Values estimated by a neural network for known or invented materials (not simulated directly):

La3Mn3Al8Co7Sn3 (space group P63/m) by ML-DFT (r2SCAN) → modulus of rigidity (G) 56 GPa
Cr23C6-type Ni23B6 by ML-DFT (PBEsol) → modulus of rigidity (G) 96 GPa